Within ML-r2SCAN with HSE06 band edges, the GaSb(001)/La2Ni3 interface (remark: this method failed a lab check) is found to have a φBn of 0.1 eV.
Within ML-r2SCAN with HSE06 band edges, Fe on c-BN(001) (remark: this method failed a lab check) is found to have a φBn of 3.3 eV.
the AlGaN2(10-10)/Mo3Ge interface was studied in ML-r2SCAN with HSE06 band edges (remark: this method failed a lab check), where its φBn equals 1.8 eV.
the GaP(110)/AuSb2 interface was studied in ML-r2SCAN with HSE06 band edges (remark: this method failed a lab check), where its φBn equals 1.4 eV.
the AlN(10-10)/Fe3Si interface was studied in ML-r2SCAN with HSE06 band edges (remark: this method failed a lab check), where its φBn equals 2.7 eV.
Within ML-r2SCAN with HSE06 band edges, Nb3Rh on ZnO(0001) (remark: this method failed a lab check) is found to have a φBn of -0.7 eV.
Tm on AlGaN2(10-10) was studied in ML-r2SCAN with HSE06 band edges (remark: this method failed a lab check; 4f levels left out), where its φBn equals 1.5 eV.
Within ML-r2SCAN with HSE06 band edges, Ti3Rh5 on O-terminated diamond(111) (remark: this method failed a lab check) is found to have a φBn of 3.6 eV.
the Ge(110)/Nb3Sn interface was studied in ML-r2SCAN with HSE06 band edges (remark: this method failed a lab check), where its φBn equals 0.5 eV.
Within ML-r2SCAN with HSE06 band edges, the ZnO(10-10)/ZrSi2 interface (remark: this method failed a lab check) is found to have a φBn of -0.3 eV.
the 6H-SiC(000-1)/ScB2 interface was studied in ML-r2SCAN with HSE06 band edges (remark: this method failed a lab check), where its φBn equals 0.5 eV.
Within ML-r2SCAN with HSE06 band edges, the ZnSe(110)/PtAl2 interface (remark: this method failed a lab check) is found to have a φBn of 0.9 eV.
Within ML-r2SCAN with HSE06 band edges, the SiGe(001)/Y2Au interface (remark: this method failed a lab check) is found to have a φBn of 0.2 eV.
the c-BN(001)/Ta3Sn interface was studied in ML-r2SCAN with HSE06 band edges (remark: this method failed a lab check), where its φBn equals 3.3 eV.
Within ML-r2SCAN with HSE06 band edges, TiPdGe on InAs(001) (remark: this method failed a lab check) is found to have a φBn of -0.4 eV.
Within ML-r2SCAN with HSE06 band edges, the Si(001)/Er5Si3 interface, with Te segregated at the interface (remark: this method failed a lab check; 4f levels left out) is found to have a φBn of 0.2 eV.